ML estimates (not simulated directly)

Crystal  Space group  Functional  Im ε_inter at ħω = 1.5 eV
Sc6GaNi5 intermetallic  C2/m  ML-r2SCAN  9